Learned estimates of DFT results for known or invented materials:

orthorhombic Zr2S3(100) surface (space group #61) by ML-GGA-PBEsol -> work function Φ 4.2 eV
YScO3/NaTa0.5Sb0.5O3, strained to LaAl0.5Ga0.5O3 (001) by an ML model of a dielectric-dependent hybrid + SOC (remark: this method failed a lab check) -> valence band discontinuity ΔE_v (positive if higher in YScO3) 0.8 eV
Ag2MgSiSe3S (space group Cm), Al on Si's site by ML-r²SCAN with HSE06 band edges (remark: further charges may be stable) -> trap level E_t − E_v (0/1−) 0.2 eV
Mn7Nb7V7Sn28W (space group I-4) by ML-r²SCAN (remark: without LO-TO splitting) -> highest Γ-point phonon frequency 278 cm⁻¹
2H-AgAlO2 by ML-r²SCAN -> CBM effective mass 0.5 m_0
tetragonal YbNi2As2(101) surface (space group #129) by ML-r²SCAN -> work function Φ 3.3 eV
hexagonal Fe2Co3Se4O24 (space group #194) by ML-r²SCAN+U+rVV10 and HSE06 -> static k value 8
orthorhombic VHf2O (space group #65) by ML-r²SCAN -> heat of formation -1.4 eV atom⁻¹
Fd-3m C(100) on R-3m AgInO2(01-12) by ML-r²SCAN+rVV10 with HSE06 band edges -> valence band discontinuity ΔE_v (positive if higher in C) 0.5 eV
CaF2 (space group Pbcn) by ML-r²SCAN -> static k value 7
NaIrGe2As (space group I4mm) by ML-r²SCAN -> predicted E_gap 0.0 eV
triclinic Zn2SnO4 (space group #2), Fe atom occupying a Zn lattice site (FeZn) by ML-r²SCAN with HSE06 band edges (remark: further charges may be stable) -> trap level E_t − E_v (1+/0) 2.5 eV